Predictions of a model fitted to DFT for real and hypothetical materials (not calculations):

Crystal & Symmetry & Case & Theory & Remark & Result \\
\hline
Ag4Br2Cl2F & C2/m & - & ML-HSE06 & - & estimated band gap 0.00 eV \\
CoSi$_{2}$(110) on Ag$_{2}$SeO$_{4}$(001) & - & - & ML-r2SCAN+rVV10 with HSE06 band edges & this method failed a lab check & electron barrier 0.45 eV \\
Mg3N2 & P-3m1 & - & ML-HSE06 & - & electronic permittivity 4.94 \\
Nd$_{2}$O$_{4}$Sr & #62 & Sr diffusion via vacancies, ion charge: 2, path: the easiest & ML-HSE06 on a learned potential's paths & - & migration barrier 0.84 eV \\
BiDyEu & #194 & (0001) slab & ML-r2SCAN & - & surface energy 0.78 J/m2 \\
Ca$_{26}$CuF$_{54}$ & #71 & (105) slab & ML-r2SCAN & - & surface energy 0.59 J/m2 \\
Mo$_{7}$NbSb$_{4}$Si$_{12}$ & #123 & (001) slab & ML-r2SCAN & - & surface energy 0.81 J/m2 \\
Ni$_{2}$Ge(100) on GdScO$_{3}$(001) & - & - & ML-r2SCAN+rVV10 with HSE06 band edges & this method failed a lab check; 4f levels left out & electron barrier 3.32 eV \\
amorphous Sc0.6La0.4O1.5 on GaAs & - & - & ML-r2SCAN with hybrid band edges & a learned potential made the glass; this method failed a lab check & electron barrier 2.02 eV \\
Fe$_{3}$MoSc$_{2}$ & #166 & - & ML-r2SCAN & - & plasma frequency 3.02 eV \\
junction between SrZrO$_{3}$ and CaZr$_{0.5}$Ge$_{0.5}$O$_{3}$, (001) orientation, at the in-plane lattice constant of LaAlO$_{3}$ & - & - & an ML model of a dielectric-dependent hybrid + spin-orbit coupling & this method failed a lab check & hole barrier from the first layer into the second 0.23 eV \\
As$_{2}$MgO$_{10}$P$_{2}$ & #12 & - & ML-HSE06 & - & electronic permittivity 2.85 \\
amorphous Nb0.9Ti0.1O2.45 on Si & - & - & ML-r2SCAN with hybrid band edges & a learned potential made the glass; this method failed a lab check & electron barrier 0.17 eV \\
Zr$_{3}$Ba–a-HfO$_{2}$ interface & - & - & ML-r2SCAN & a learned potential made the glass & unrelaxed work of separation 2.48 J/m² \\
As-doped Pt at 550 K & - & - & ML-r2SCAN & - & free energy of segregation to grain boundaries -0.72 eV \\
Ba$_{2}$Mg$_{3}$Mo$_{3}$O$_{15}$Pb & #187 & - & ML-r2SCAN and HSE06 & - & electronic permittivity 3.91 \\